Learned estimates of DFT results for real and hypothetical materials (not simulated directly):

monoclinic V2Mg3O5 [P21/m, No. 11], neutral vacancy on the O sublattice, at the O-rich extreme | ML-DFT (r2SCAN) | E_form: 6.27 eV
Mn3PC [Pm-3m], neutral P vacancy, P-rich | ML-DFT (r2SCAN) | E_form: 1.89 eV
orthorhombic VK2O2S [Cmcm, No. 63], neutral vacancy on the O sublattice, at the O-rich extreme | ML-DFT (r2SCAN) | E_form: 5.24 eV
Al2B3 [Cmcm], neutral Al vacancy, Al-rich | ML-DFT (r2SCAN) | E_form: 0.12 eV
orthorhombic Sr4Sb2Te [Pbam, No. 55], neutral vacancy on the Te sublattice, at the Te-rich extreme | ML-DFT (r2SCAN) | E_form: 4.48 eV
orthorhombic Rb2As2P [Fmmm, No. 69], neutral vacancy on the As sublattice, at the As-rich extreme | ML-DFT (r2SCAN) | E_form: 1.37 eV
orthorhombic Tb2S3 [Pnma, No. 62], neutral vacancy on the S sublattice, at the S-rich extreme | ML-DFT (r2SCAN) | E_form: 3.04 eV
monoclinic BiCa4Sr12As3O10 [Pm, No. 6], neutral vacancy on the O sublattice, at the O-rich extreme | ML-r2SCAN+rVV10 | E_form: 6.86 eV
tetragonal PdLuGe [P4/nmm, No. 129], neutral vacancy on the Pd sublattice, at the Pd-rich extreme | ML-DFT (r2SCAN) | E_form: 1.75 eV
orthorhombic Ru6TaSc5 [Cmmm, No. 65], neutral vacancy on the Sc sublattice, at the Sc-rich extreme | ML-DFT (r2SCAN) | E_form: 4.41 eV
InAlN2 [Pmc21], neutral Al vacancy, Al-rich | ML-DFT (r2SCAN) | E_form: 9.32 eV
orthorhombic PtAg7Th3La21N8 [Pnma, No. 62], neutral vacancy on the N sublattice, at the N-rich extreme | ML-DFT (r2SCAN) | E_form: 3.51 eV
Ca3Sn2O7 [Cmc21], neutral O vacancy, O-rich | ML-r2SCAN0 | E_form: 4.73 eV
cubic GaZnRh2 [Fm-3m, No. 225], neutral vacancy on the Ga sublattice, at the Ga-rich extreme | ML-DFT (r2SCAN) | E_form: 3.63 eV
TlBi4In6AlSe18 [Pm], neutral Se vacancy, Se-rich | ML-HSE06+D3 | E_form: 0.71 eV
YON [P4/nmm], neutral Y vacancy, Y-rich | ML-DFT (r2SCAN) | E_form: 9.21 eV